Machine-learning estimates, not calculations

R-3m AgInO2(01-12) on I41/amd CaCrO4(110) / ML-predicted r2SCAN+rVV10 / interface separation energy 0.7 J/m2
V₂GaC(0001)/Pd₂B(010) stack / ML-predicted r2SCAN+rVV10 / interface separation energy 4 J/m2
BaNbO₃(100)/Hf₃Te₂(001) stack / ML-predicted r2SCAN+rVV10 / interface separation energy 0.9 J/m2
P63/mcm Y5Ge3(10-10) on P63/mmc LaSeF(10-10) / ML-predicted r2SCAN+rVV10 (remark: this method failed a lab check: work of separation) / interface separation energy 1.4 J/m2
R3c BiAlO3(11-20) on Pm-3m SrTiO3(110) / ML-predicted r2SCAN+rVV10 / interface separation energy 3 J/m2
IrO₂(110)/In(001) stack / ML-predicted r2SCAN+rVV10 / interface separation energy 2.5 J/m2
Hf₃Al₃C₅(0001)/PrB₆(111) stack / ML-predicted r2SCAN+rVV10 / interface separation energy 2.5 J/m2
R-3m SrSn2As2(0001) on Pm-3n Nb3Sn(111) / ML-predicted r2SCAN+rVV10 / interface separation energy 2.2 J/m2
YbHg(110)/Ti₂C(100) stack / ML-predicted r2SCAN+rVV10 / interface separation energy 2.2 J/m2
Mn₂Au(110)/CaAgAs(101̄0) stack / ML-predicted r2SCAN+rVV10 (remark: this method failed a lab check: work of separation) / interface separation energy 2 J/m2
YPt₂(111)/GaS(0001) stack / ML-predicted r2SCAN+rVV10 (remark: this method failed a lab check: work of separation) / interface separation energy 1 J/m2
V₃Sb(100)/LaRh₂(100) stack / ML-predicted r2SCAN+rVV10 / interface separation energy 3.9 J/m2